Estimates from a network trained on simulations (not calculations):

crystal & space group & method & valence-band spin-splitting strength αv [eV Å] \\
\hline
H4Si3O4 & I-42d, no. 122 & ML-r2SCAN+SOC & 0.029 \\
TaSr2N3 & Cmce, no. 64 & ML-r2SCAN+SOC & 0.000 \\
Li2C2S5 & Cmcm, no. 63 & ML-r2SCAN+SOC & 0.000 \\
SbAsS3 & Pnma, no. 62 & ML-r2SCAN+SOC & 0.000 \\